# Values estimated by a neural network for real and hypothetical materials (not simulated directly)

Au(111)/ML α-In2Se3 (tetrahedral In down) contact by ML-r2SCAN+rVV10 => work per unit area to rigidly separate the interface 0.51 J m-2
ZrTe2/ML BiOBr contact by ML-r2SCAN+rVV10 => work per unit area to rigidly separate the interface 0.21 J m-2
monolayer PtS2 on Pt3Sn(111) by ML-r2SCAN+rVV10 => work per unit area to rigidly separate the interface 1.21 J m-2
MoSi2(110)/ML antimonene contact by ML-r2SCAN+rVV10 => work per unit area to rigidly separate the interface 1.38 J m-2
monolayer SnS2 on PdTe2 by ML-r2SCAN+rVV10 => work per unit area to rigidly separate the interface 0.24 J m-2
monolayer SnSe2 on VN(100) by ML-r2SCAN+rVV10 => work per unit area to rigidly separate the interface 0.88 J m-2
Ca2N/ML α-In2Se3 (octahedral In down) contact by ML-r2SCAN+rVV10 => work per unit area to rigidly separate the interface 2.81 J m-2
CoSi2(110)/ML ZrNCl contact by ML-r2SCAN+rVV10 => work per unit area to rigidly separate the interface 0.26 J m-2
Ni(111)/ML SnSe contact by ML-r2SCAN+rVV10 => work per unit area to rigidly separate the interface 1.70 J m-2
Pd(100)/ML ZrSe3 contact by ML-r2SCAN+rVV10 => work per unit area to rigidly separate the interface 2.00 J m-2
Tl(0001)/ML Bi2Se3 contact by ML-r2SCAN+rVV10 => work per unit area to rigidly separate the interface 0.52 J m-2
monolayer BiOCl on Au(100) by ML-r2SCAN+rVV10 => work per unit area to rigidly separate the interface 0.40 J m-2
NbC(100)/ML TiS3 contact by ML-r2SCAN+rVV10 => work per unit area to rigidly separate the interface 0.84 J m-2
As(01-12)/ML MoSi2N4 contact by ML-r2SCAN+rVV10 => work per unit area to rigidly separate the interface 0.32 J m-2
monolayer PdS2 on TiSe2 by ML-r2SCAN+rVV10 => work per unit area to rigidly separate the interface 0.28 J m-2
Ir(110)/ML Bi2Te3 contact by ML-r2SCAN+rVV10 => work per unit area to rigidly separate the interface 3.15 J m-2
RuAl(110)/ML MoSSe (S side down) contact by ML-r2SCAN+rVV10 => work per unit area to rigidly separate the interface 1.64 J m-2
monolayer MoSi2N4 on Tl(10-10) by ML-r2SCAN+rVV10 => work per unit area to rigidly separate the interface 0.30 J m-2
1T-TaS2/ML SnS contact by ML-r2SCAN+rVV10 => work per unit area to rigidly separate the interface 0.38 J m-2
PdBi2/ML ZrSe2 contact by ML-r2SCAN+rVV10 => work per unit area to rigidly separate the interface 0.46 J m-2
monolayer PtS2 on As(0001) by ML-r2SCAN+rVV10 => work per unit area to rigidly separate the interface 0.28 J m-2
monolayer ZrSe3 on W(111) by ML-r2SCAN+rVV10 => work per unit area to rigidly separate the interface 3.95 J m-2
monolayer PdSe2 on NbC(100) by ML-r2SCAN+rVV10 => work per unit area to rigidly separate the interface 1.24 J m-2
TaN(110)/ML SnS2 contact by ML-r2SCAN+rVV10 => work per unit area to rigidly separate the interface 6.62 J m-2